Predictions of a model fitted to DFT for possibly hypothetical materials

formula & space group & method & B [GPa] \\
\hline
Ca₂Au₄ZnGa₃ & P4̄m2, #115 & ML-r²SCAN & 83 \\